{"formula": "C6H9N2O5P", "sg": "Cc", "xc": "ML-r²SCAN+rVV10", "hole effective mass mp* [m_0]": 12.4}
{"formula": "TbHP4O12", "sg": "P2_1/c", "xc": "ML-r2SCAN meta-GGA", "hole effective mass mp* [m_0]": 23.1}
{"formula": "Bi2U3O8(PO3)2(OH)2·4H2O", "sg": "P-1", "xc": "ML-r²SCAN+rVV10", "hole effective mass mp* [m_0]": 8.6}
{"formula": "OsCaCs2O6", "sg": "I4/m", "xc": "ML-r2SCAN meta-GGA", "hole effective mass mp* [m_0]": 4.9}
{"formula": "CaMgCdHgS2O2", "sg": "P21/m", "xc": "ML-r²SCAN+rVV10", "hole effective mass mp* [m_0]": 1.09}
{"formula": "CaK4Br6", "sg": "R-3c", "xc": "ML-r²SCAN+rVV10", "hole effective mass mp* [m_0]": 6.4}
{"formula": "LiNbPO4F", "sg": "P-1", "xc": "ML-r²SCAN+U", "hole effective mass mp* [m_0]": 4.4}
{"formula": "GaScCaO4", "sg": "Imma", "xc": "ML-r2SCAN meta-GGA", "hole effective mass mp* [m_0]": 2.25}